formula & functional & remark & rigid work of separation [J/m^2] \\
\hline
a-Al2O3/crystalline Mo3ZrC4 interface, with 2 O/nm² at the interface & ML-r²SCAN & a learned potential made the glass & 2.51 \\